# Approximate values from a learned model for real and hypothetical materials (not calculations)

- Pd(111)–TiO₂(101) (rutile structure) interface: ML-r²SCAN+rVV10 with HSE06 band edges Schottky barrier to the conduction band 0.84 eV
- Hf(0001)–Sr-terminated SrZrO₃(010) (orthorhombic perovskite type) interface: ML-r²SCAN+rVV10 with HSE06 band edges Schottky barrier to the conduction band 0.74 eV
- Fe(110) on SiC(10−10) (4H structure): ML-r²SCAN+rVV10 with HSE06 band edges Schottky barrier to the conduction band 1.52 eV
- Ag(001)–MgTiO₃(0001) (ilmenite type) interface: ML-r²SCAN+rVV10 with HSE06 band edges Schottky barrier to the conduction band 2.10 eV
- Pd(001)–TiO₂(001) (anatase structure) interface: ML-r²SCAN+rVV10 with HSE06 band edges Schottky barrier to the conduction band 0.64 eV
- In(101)–LiAlO₂(100) (γ-LiAlO2 type) interface: ML-r²SCAN+rVV10 with HSE06 band edges Schottky barrier to the conduction band 2.12 eV
- Tl(0001)–ZnO(11−20) (wurtzite type) interface: ML-r²SCAN+rVV10 with HSE06 band edges Schottky barrier to the conduction band -0.07 eV
- Tl(0001) on Ga2O3(01−12) (corundum structure): ML-r²SCAN+rVV10 with HSE06 band edges Schottky barrier to the conduction band 1.00 eV
- AgMg(110) on LiYF4(112) (scheelite structure): ML-r²SCAN+rVV10 with HSE06 band edges Schottky barrier to the conduction band 3.00 eV
- CuZn(110)–KMgF₃(110) (cubic perovskite type) interface: ML-r²SCAN+rVV10 with HSE06 band edges Schottky barrier to the conduction band 3.46 eV
- Hf(0001) on SnO(001) (litharge structure): ML-r²SCAN+rVV10 with HSE06 band edges Schottky barrier to the conduction band -0.19 eV
- W(110) on ZrO2(−111) (baddeleyite structure): ML-r²SCAN+rVV10 with HSE06 band edges Schottky barrier to the conduction band 1.48 eV
- TiN(001)–LaInO₃(010) (orthorhombic perovskite type) interface: ML-r²SCAN+rVV10 with HSE06 band edges Schottky barrier to the conduction band 1.00 eV
- Ir(001) on ZnTiO3(0001) (ilmenite structure): ML-r²SCAN+rVV10 with HSE06 band edges Schottky barrier to the conduction band 2.30 eV
- Ti(0001) on SiC(10−10) (4H structure): ML-r²SCAN+rVV10 with HSE06 band edges Schottky barrier to the conduction band 1.38 eV
- CuAu(101)–CaTiO₃(001) (orthorhombic perovskite type) interface: ML-r²SCAN+rVV10 with HSE06 band edges Schottky barrier to the conduction band 0.49 eV
- Cu(001) on SiO2(100) (rutile structure): ML-r²SCAN+rVV10 with HSE06 band edges Schottky barrier to the conduction band 2.26 eV
- Mo(110)–KTaO₃(110) (cubic perovskite type) interface: ML-r²SCAN+rVV10 with HSE06 band edges Schottky barrier to the conduction band -0.31 eV
- CuZn(110) on LiGaO2(010) (β-NaFeO2 structure): ML-r²SCAN+rVV10 with HSE06 band edges Schottky barrier to the conduction band 1.66 eV
- Pb(001) on Ca-ended CaZrO3(010) (orthorhombic perovskite structure): ML-r²SCAN+rVV10 with HSE06 band edges Schottky barrier to the conduction band 2.24 eV
- TiAl(101)–AlN(11−20) (wurtzite type) interface: ML-r²SCAN+rVV10 with HSE06 band edges Schottky barrier to the conduction band 2.57 eV
- CuPd(110) on CaSnO3(001) (orthorhombic perovskite structure): ML-r²SCAN+rVV10 with HSE06 band edges Schottky barrier to the conduction band 1.12 eV
- Co(0001) on BaWO4(001) (scheelite structure): ML-r²SCAN+rVV10 with HSE06 band edges Schottky barrier to the conduction band 2.02 eV
- Ti(0001)–Na₂O(111) (antifluorite type) interface: ML-r²SCAN+rVV10 with HSE06 band edges Schottky barrier to the conduction band 2.09 eV